Properties predicted by machine learning for known or invented materials (not first-principles results).

MgNi/amorphous SiO₂ interface | ML-r²SCAN (remark: a learned potential made the glass) | work of separation with slabs frozen at the interface geometry: 1.05 J/m2
Sr₀.₅Pb₀.₅Zr₀.₅Hf₀.₅O₃/KTaₓNb₁₋ₓO₃ (x = 0.25) heterostructure grown on SrHfO₃(001) | an ML model of a dielectric-dependent hybrid + SOC (remark: this method failed a lab check) | conduction band offset Ec(KTa₀.₂₅Nb₀.₇₅O₃) − Ec(Sr₀.₅Pb₀.₅Zr₀.₅Hf₀.₅O₃): -2.08 eV
amorphous Nb₂O₅-SrO (molar ratio 37:63) | ML-r²SCAN with HSE06's shift (remark: a learned potential made the glass; this method failed a lab check) | estimated Tauc bandgap Eg: 4.70 eV
BeS (beryllium sulfide) (P6₃mc), beryllium-site lithium | an ML model of the study of a defect (r²SCAN, against HSE06's band edges, with one trapped carrier's self-interaction removed) (remark: further charges may be stable) | E_f(defect) at EF = (EV + EC)/2 for the most favorable chemical potentials: -0.09 eV
InₓGa₁₋ₓSb (x = 0.5)/In₀.₁₈₇₅Al₀.₈₁₂₅As₀.₁₈₇₅P₀.₈₁₂₅ heterostructure grown on InAs(001) | ML-HSE06 + SOC (remark: this method failed a lab check) | conduction band offset Ec(In₀.₁₈₇₅Al₀.₈₁₂₅As₀.₁₈₇₅P₀.₈₁₂₅) − Ec(In₀.₅Ga₀.₅Sb): -0.21 eV
amorphous GeO₂-Ta₂O₅-ZrO₂ (molar ratio 57.5:25:17.5) | ML-r²SCAN+rVV10 (remark: a learned potential made the glass) | energy of formation from the elements: -2.53 eV per atom
BaMo₄O₈(PO₄)₂ (I4̄2m), molybdenum-site gold | ML-r²SCAN with HSE06 band edges (remark: further charges may be stable) | (0/1-) CTL above the VBM: 1.83 eV
Ti5Si3N (P63/mcm), (10-10) surface | ML-GGA-PBEsol | surface formation energy: 2.34 J/m2
C11H11FO2 (P-1) | ML-HSE | estimated energy band gap: 4.18 eV
HgAl4P4Se (R3m) | ML-r²SCAN (remark: without LO-TO splitting) | highest phonon wavenumber at q = 0 (without LO–TO splitting): 463 cm^-1
ScCd₃Sb₈Si₂Br₁₆(0001) surface (P3̄m1) | ML-r²SCAN+rVV10 | surface formation energy: 0.09 J/m2
Bi(011̄2)/1L SnS₂ contact | ML-r²SCAN+rVV10 with HSE06 band edges (remark: this method failed a lab check) | electron Schottky barrier: 0.22 eV
amorphous SiO₂-SrO-Y₂O₃-Al₂O₃ (molar ratio 58.9:30:8.3:2.8) | ML-r²SCAN (remark: a learned potential made the glass) | estimated E_gap (incl. tail states): 4.49 eV
Cd₃Te₂Se (P3m1), cadmium-site lithium | an ML model of the study of a defect (r²SCAN+rVV10, against HSE06's band edges) (remark: further charges may be stable) | E_f(defect) at EF = (EV + EC)/2 for the most favorable chemical potentials: 0.27 eV
GaSBr (Pmn2₁) | ML-r²SCAN+rVV10 | hole effective mass: 1.64 m_0
amorphous Ta74Zn16P10 oxide | ML-r²SCAN+rVV10 (remark: a learned potential made the glass) | Young's modulus: 87 GPa
Gd₃Al₅O₁₂ (gadolinium aluminum oxide) (Ia3̄d), vacancy-mediated oxygen self-diffusion, ion charge: -2, path: the easiest | ML-HSE06 on a learned potential's paths | E_mig: 0.81 eV
Dy2O2Se (Pnnm), Dy migration by the vacancy mechanism, charge: 3, path: the easiest | ML-r²SCAN on a learned potential's paths | E_mig: 2.66 eV
AlN (aluminum nitride) (P6₃mc), boron in an interstitial position, in the growth that favours it most | ML-r²SCAN with HSE06 band edges (remark: further charges may be stable) | E_form (EF at midgap): 5.63 eV
Ag₂TeO₃ (C2/c) | ML-r²SCAN+U | E_form: -0.69 eV per atom
Ca3B2H24Rh4O24 (Pmm2) | ML-HSE | estimated energy band gap: 3.30 eV
P-3m1 Ag2F(01-11) on Pnma GdAlO3(110) | ML-r²SCAN+rVV10 (remark: this method failed a lab check) | ideal work of separation (W_sep): 1.45 J/m2
Ba7MoO12 (Pmn21) | ML-r²SCAN | electron effective mass m*: 6.0 m_0
R-3m RbTmO2(10-14) on P42/nmc HgI2(001) | ML-r²SCAN+rVV10 (remark: this method failed a lab check) | ideal work of separation (W_sep): 0.30 J/m2
Ni₂Si(001) (Pnma)/PrOBr(001) (P4/nmm) interface | ML-r²SCAN+rVV10 (remark: this method failed a lab check) | ideal work of separation (W_sep): 0.43 J/m2
ZnIn2S4 (Fd-3m), (100) surface | ML-r²SCAN | valence band maximum below the vacuum level: 6.18 eV
Hg₂BiSbS₄Cl₂ (Pnma) | ML-r²SCAN+rVV10 (remark: without LO-TO splitting) | highest phonon wavenumber at q = 0 (without LO–TO splitting): 358 cm^-1
Mn₂₁W₁₁Te₄S₄₀ (P1), neutral vacant manganese site, Mn-rich | ML-r²SCAN | E_f: 0.65 eV
SeO (P1) | ML-r²SCAN+rVV10 (remark: without LO-TO splitting) | highest phonon wavenumber at q = 0 (without LO–TO splitting): 783 cm^-1
K2AgB4H6OsRh (C2/c) | ML-r²SCAN | E_form: -0.18 eV per atom
HfMo₆S₈ (hafnium molybdenum sulfide) (R3̄) | ML-r²SCAN | estimated energy band gap: 0.08 eV
Nb₃Hf/amorphous Al₂O₃ interface | ML-r²SCAN (remark: a learned potential made the glass) | work of separation with slabs frozen at the interface geometry: 3.20 J/m2